triclinic CsTlZnB2O5 (#1)
functional: ML-r2SCAN meta-GGA
κ_min: 0.51 W/m·K

monoclinic Mg4Sb2O9 (#15)
functional: ML-r2SCAN+U
κ_min: 1.8 W/m·K

orthorhombic Sr-Co-Ir compound Sr2CoIr2 (#71)
functional: ML-r2SCAN meta-GGA
remark: probably metallic, and in good metals electrons carry most of the heat
κ_min: 0.54 W/m·K

orthorhombic hafnium arsenide HfAs5 (#71)
functional: ML-r2SCAN meta-GGA
remark: probably metallic, and in good metals electrons carry most of the heat
κ_min: 0.65 W/m·K

cubic cesium silver scandium chloride Cs2AgScCl6 (#225)
functional: ML-r2SCAN+rVV10
κ_min: 0.45 W/m·K

monoclinic yttrium manganese indium oxide YMnInO5 (#12)
functional: ML-r2SCAN+U
κ_min: 1.4 W/m·K

cubic Ni3GeO (#221)
functional: ML-r2SCAN+rVV10
remark: probably metallic, and in good metals electrons carry most of the heat
κ_min: 1.1 W/m·K

monoclinic tantalum molybdenum selenide Ta2MoSe6 (#12)
functional: ML-r2SCAN+rVV10
remark: probably metallic, and in good metals electrons carry most of the heat
κ_min: 0.48 W/m·K

tetragonal yttrium manganese boride YMnB (#129)
functional: ML-r2SCAN+rVV10
remark: probably metallic, and in good metals electrons carry most of the heat
κ_min: 1.0 W/m·K

orthorhombic Ti-Ta-Au compound Ti2TaAu3 (#65)
functional: ML-r2SCAN meta-GGA
remark: probably metallic, and in good metals electrons carry most of the heat
κ_min: 0.70 W/m·K

HfBe2Ge6 (P-3)
functional: ML-r2SCAN meta-GGA
remark: probably metallic, and in good metals electrons carry most of the heat
κ_min: 0.9 W/m·K

monoclinic HfAg2GeBi2S8 (#5)
functional: ML-r2SCAN meta-GGA
κ_min: 0.46 W/m·K

orthorhombic Sr4Ca6S5O15F10 (#62)
functional: ML-r2SCAN meta-GGA
κ_min: 1.1 W/m·K

RbGdTe2O8 (C2/c)
functional: ML-r2SCAN meta-GGA
κ_min: 0.9 W/m·K

orthorhombic Nb-W-Mo compound NbW4Mo3 (#47)
functional: ML-r2SCAN meta-GGA
remark: probably metallic, and in good metals electrons carry most of the heat
κ_min: 1.0 W/m·K

Zr3MgIn2 (Pm-3m)
functional: ML-r2SCAN meta-GGA
remark: probably metallic, and in good metals electrons carry most of the heat
κ_min: 0.67 W/m·K

monoclinic Ni-Ir compound NiIr5 (#12)
functional: ML-r2SCAN meta-GGA
remark: probably metallic, and in good metals electrons carry most of the heat
κ_min: 1.1 W/m·K

orthorhombic Sc-Co-Ni-Pd compound Sc4Co6Ni7Pd3 (#44)
functional: ML-r2SCAN meta-GGA
remark: probably metallic, and in good metals electrons carry most of the heat
κ_min: 1.1 W/m·K

HfCo7S15 (Pnnm)
functional: ML-r2SCAN meta-GGA
remark: probably metallic, and in good metals electrons carry most of the heat
κ_min: 1.3 W/m·K

BaCaPdO3 (C2/m)
functional: ML-r2SCAN meta-GGA
κ_min: 1.0 W/m·K

orthorhombic Sc-Rh-Ir-Pt compound ScRhIrPt (#47)
functional: ML-r2SCAN meta-GGA
remark: probably metallic, and in good metals electrons carry most of the heat
κ_min: 1.0 W/m·K

hexagonal Th2Sc8Ga2Sb3N3 (#187)
functional: ML-r2SCAN meta-GGA
remark: probably metallic, and in good metals electrons carry most of the heat
κ_min: 0.9 W/m·K

rhombohedral PN3 (#166)
functional: ML-r2SCAN+rVV10
κ_min: 2.2 W/m·K

Al2PtSe2 (C2/m)
functional: ML-r2SCAN+rVV10
κ_min: 0.50 W/m·K

tetragonal tantalum palladium telluride TaPd6Te (#123)
functional: ML-r2SCAN meta-GGA
remark: probably metallic, and in good metals electrons carry most of the heat
κ_min: 0.70 W/m·K

Ca12H14Br2S (P21)
functional: ML-r2SCAN+rVV10
κ_min: 1.1 W/m·K

trigonal Y-W-Mg compound Y5WMg4 (#164)
functional: ML-r2SCAN meta-GGA
remark: probably metallic, and in good metals electrons carry most of the heat
κ_min: 0.57 W/m·K

hexagonal CaBrNi (#194)
functional: ML-r2SCAN meta-GGA
remark: probably metallic, and in good metals electrons carry most of the heat
κ_min: 0.53 W/m·K

orthorhombic Ca-Sr-Ga compound CaSr2Ga4 (#71)
functional: ML-r2SCAN meta-GGA
remark: probably metallic, and in good metals electrons carry most of the heat
κ_min: 0.54 W/m·K

rhombohedral HgBi4As4S (#160)
functional: ML-r2SCAN+rVV10
κ_min: 0.38 W/m·K

orthorhombic NiAl2GeO6 (#67)
functional: ML-r2SCAN+U
κ_min: 2.1 W/m·K

orthorhombic Mg3GeO (#62)
functional: ML-r2SCAN+rVV10
κ_min: 1.4 W/m·K